Approximate values from a learned model for possibly hypothetical materials.

## orthorhombic MgGaSnS4 [Imma], neutral missing magnesium atom (VMg), Mg-rich growth conditions
ML-r2SCAN results
formation energy: 3.17 eV

## monoclinic Mg3Si10Ge3 [P2_1/c], neutral missing silicon atom (VSi), Si-rich growth conditions
ML-r2SCAN results
formation energy: 2.05 eV

## CaCo2GeC [Cmcm], neutral Ge vacancy, Ge-rich
ML-r2SCAN results
formation energy: 2.87 eV

## Sr2Cu2AsP [P-6m2], neutral Cu vacancy, Cu-rich
ML-r2SCAN results
formation energy: 0.03 eV

## BiPO4 [I41/amd], neutral Bi vacancy, Bi-rich
ML-r2SCAN results
formation energy: 8.50 eV

## orthorhombic BaCaYTaTeSe3 [Cmc2_1], neutral missing tellurium atom (VTe), Te-rich growth conditions
ML-r²SCAN+rVV10 results
formation energy: 3.97 eV

## orthorhombic Re3PtTe4 [Pmn2_1], neutral missing rhenium atom (VRe), Re-rich growth conditions
ML-r2SCAN results
formation energy: 1.09 eV

## rhombohedral TlHf5N4 [R-3m], neutral missing nitrogen atom (VN), N-rich growth conditions
ML-r2SCAN results
formation energy: 3.31 eV

## triclinic Al5SnSb3Se [P1], neutral missing aluminum atom (VAl), Al-rich growth conditions
ML-r²SCAN+rVV10 results
formation energy: 1.93 eV

## tetragonal InVO4 [I4_1/a], neutral missing indium atom (Va_In), In-rich growth conditions
ML-r2SCAN results
formation energy: 9.04 eV

## monoclinic Sb2Se [C2/m], neutral missing selenium atom (VSe), Se-rich growth conditions
ML-r2SCAN results
formation energy: 1.15 eV

## Sr2LaZn [P4/mmm], neutral Zn vacancy, Zn-rich
ML-r2SCAN results
formation energy: 0.80 eV

## orthorhombic Ac2NI2Cl [Ibam], neutral missing chlorine atom (VCl), Cl-rich growth conditions
ML-r²SCAN+rVV10 results
formation energy: 4.90 eV

## tetragonal Sc2WO6 [P4_2/mnm], neutral missing oxygen atom (VO), O-rich growth conditions
ML-r²SCAN+U results
formation energy: 6.05 eV

## triclinic K6Na2La2Y6HfSe18 [P1], neutral missing hafnium atom (VHf), Hf-rich growth conditions
ML-r²SCAN+rVV10 results
formation energy: 7.93 eV

## orthorhombic FeW [Cmcm], neutral missing tungsten atom (VW), W-rich growth conditions
ML-r2SCAN results
formation energy: 2.83 eV